# Properties predicted by machine learning for materials that may not exist

We ran an ML model of a learned potential on non-crystalline Si$_{0.68}$Zn$_{0.32}$O$_{1.68}$ and found that its mass density is 2.65 g/cm³.